| crystal | symmetry | functional | ε2 at 633 nm |
|---|---|---|---|
| tetragonal SrAuZnSn2 | P-4m2 | ML-r²SCAN | 18.9 |
| trigonal AcTiMnFe4P13 | P-3m1 | ML-r²SCAN | 16.2 |
| cubic CsIrRhAs | F-43m | ML-r²SCAN | 13.6 |
| tetragonal B5Ir4Pd20Pt6 | I4/mmm | ML-r²SCAN | 20.0 |
| hexagonal YZn2Ga3 | P6/mmm | ML-r²SCAN | 31.3 |
| orthorhombic Al5Zn3Cd3Ga | Cmmm | ML-r²SCAN | 29.2 |
| tetragonal AuInSb2 | P4/nmm | ML-r²SCAN | 28.9 |
| tetragonal Ru5Cr4Ni | P4/mmm | ML-r²SCAN | 36.9 |
| cubic Hf14MnAl2Cu21 | Pm-3m | ML-r²SCAN | 17.9 |
| rhombohedral Ba3ZnSc3S8 | R-3m | ML-r²SCAN | 0.1 |
| monoclinic Sr4Mg36Ir3Au9 | C2/m | ML-r²SCAN | 13.4 |
| CaMg3Cu2Ag2 | P4/mmm | ML-r²SCAN | 8.4 |
| monoclinic Ca2Pt3Al9 | C2/c | ML-r²SCAN | 24.7 |
| tetragonal Ag3Ga4 | I4/mmm | ML-r²SCAN | 26.6 |
| rhombohedral CaAlIn2Sn2 | R3m | ML-r²SCAN | 30.0 |
| tetragonal AlVFe2W | P4/mmm | ML-r²SCAN | 26.4 |
| CrPd5As | R3c | ML-r²SCAN | 21.1 |
| tetragonal MnAl3ZnIn2Ni13 | P4/mmm | ML-r²SCAN | 18.5 |
| tetragonal Ag2CuSbTe4 | I-42m | ML-r2SCAN+rVV10 | 6.8 |
| Sr6Y18IrPt4Rh3 | Cmm2 | ML-r2SCAN+rVV10 | 13.4 |
| cubic HfPtAgIn | F-43m | ML-r²SCAN | 17.7 |
| tetragonal NiCo3S4 | P-42m | ML-r2SCAN+rVV10 | 15.2 |
| tetragonal SrCuZnIn2 | P4/nmm | ML-r²SCAN | 14.5 |
| Zr2NiAl8 | P4/mmm | ML-r²SCAN | 18.0 |